Machine-learning estimates, not calculations

crystal	theory	remark	work of separation [J/m²]
WSi2(001)/Cr3Si(111)	ML-r2SCAN+rVV10	-	5
YCu5(10-10)/YB2(10-10)	ML-r2SCAN+rVV10	-	4.2
Ba2SnO4(001)/LaSeF(10-10)	ML-r2SCAN+rVV10	-	0.8
P6222 NbGe2(10-10) on I4/mmm In(001)	ML-r2SCAN+rVV10	-	1.8
SiGe(110)/Li2Te(110)	ML-r2SCAN+rVV10	-	0.8
P213 RuSi(100) on Fm-3m MgO(100)	ML-r2SCAN+rVV10	-	0.9
In(101)/InAs(111)A	ML-r2SCAN+rVV10	this method failed a lab check: work of separation	1
Al(111)/NiPS3(001)	ML-r2SCAN+rVV10	this method failed a lab check: work of separation	0.5